- interface between HfMo2 and aluminum arsenide (001): ML-r2SCAN with HSE06 band edges (remark: this method failed a lab check) φ_Bn 0.71 eV
- glassy Si-Ti-O-N (cation ratio Si:Ti = 89:11, N/(N+O) = 0.27): an ML model of a learned potential density (d) 2.58 g/cc
- PdPtAgSn in F-43m: ML-r²SCAN formation energy -0.32 eV per atom
- DyLa3Si4Se4O10 in Pbca: ML-r2SCAN+rVV10 hole effective mass m_p* 2.39 m_0
- AuGe4Te5 in I4/mmm: ML-r²SCAN plasma frequency 4.40 eV
- glassy aluminum titanium silicon oxide (Ti/(Al+Ti+Si) = 0.07, Si/(Al+Ti+Si) = 0.06): ML-r2SCAN with HSE06's shift (remark: a learned potential made the glass; this method failed a lab check) estimated Tauc gap 4.33 eV
- KLi4AsWSe8 in P-1, at 300 K: ML-r2SCAN+rVV10 monoisotopic lattice thermal conductivity 0.49 W/m-K
- Hf4C2TcS in P-6m2: ML-r²SCAN formation energy -1.01 eV per atom
- YbCaCs2Sb2 in P-4m2, antisite calcium on the ytterbium sublattice (Ca_Yb), in the growth that favours it most: ML-r2SCAN with HSE06 band edges (remark: further charges may be stable) defect formation enthalpy with the Fermi energy at midgap 0.14 eV
- NiF2 (221) in Pbcn: ML-r²SCAN γ_surf 0.83 J/m2
- glassy ZnLiPNaOx (Zn:Li:P:Na = 49:37:10:4): ML-r2SCAN with HSE06's shift (remark: a learned potential made the glass; this method failed a lab check) estimated Tauc gap 3.37 eV
- NiTe2O5 (110) in C2/c, from the bulk band edges: ML-r2SCAN+U VBM depth below vacuum 5.93 eV
- platinum dioxide (100) (Pnnm)/ruthenium ditelluride (110) (Pa-3): ML-r2SCAN+rVV10 with HSE06 band edges valence band step from the substrate to the film -0.21 eV
- Y21ZrGa48Sb4 in F-43m: ML-r2SCAN+rVV10 formation energy -0.66 eV per atom
- glassy Ge–Te–S (19 at.% Ge, 8 at.% Te and 73 at.% S): an ML model of a learned potential density (d) 2.63 g/cc
- junction between calcium stannate and Ag0.5Na0.5NbO3, (001) orientation, at the in-plane lattice constant of SrHf0.25Ti0.75O3: an ML model of a dielectric-dependent hybrid + SOC (remark: this method failed a lab check) conduction band step from the first layer to the second layer -1.03 eV